Learned estimates of DFT results for possibly hypothetical materials

* amorphous Y60Al40 oxynitride with 58% N: ML-r²SCAN (remark: a learned potential made the glass) low-frequency dielectric constant 18
* Nd4MnSSe6 in P6_3mc: ML-r²SCAN valence-band hole effective mass 1.1 m₀
* Os5Ge3 (osmium germanide) in C2/c, osmium vacancy migration, path: the easiest: ML-r²SCAN on a learned potential's paths activation barrier for hopping 2.7 eV
* AgZn2AlTe4 (silver zinc aluminum telluride) in I-4, promethium replacing zinc, in the growth limit that most favours this defect: ML-r²SCAN with HSE06 band edges (remark: further charges may be stable) ΔHf (EF = E_VBM + Eg/2) 1.9 eV
* Fe3As2O in P4_132: ML-r²SCAN ΔHf -0.3 eV per atom
* SrSnxGe1−xO3 (x = 0.75)/Ca0.5Pb0.5Sn0.5Ti0.5O3 heterojunction (substrate: Ba0.5Pb0.5Sn0.5Ti0.5O3(001)): an ML model of a dielectric-dependent hybrid + spin-orbit coupling (remark: this method failed a lab check) conduction band step from SrSn0.75Ge0.25O3 to Ca0.5Pb0.5Sn0.5Ti0.5O3 1.1 eV
* amorphous Si0.48Ta0.35Sr0.17O1.86N0.1: an ML model of a learned potential mass density 4.6 g/cm3
* Ir2CuZn3 in P1: ML-r²SCAN bulk elastic modulus 192 GPa
* Li2SrCdAs2 (lithium strontium cadmium arsenide) in P3m1: ML-HSE06 high-frequency relative permittivity 9
* orthorhombic CoB (210) on cubic CdS (100): ML-r²SCAN+rVV10 (remark: this method failed a lab check) ideal work of separation (W_sep) 1.5 J m⁻²
* CaZr6Si8As3Rh6 in P6_3/mmc: ML-r²SCAN plasma energy 2.5 eV
* HoSc3O6 in Pbcn: ML-HSE06 (remark: 4f levels left out) predicted band gap 5.9 eV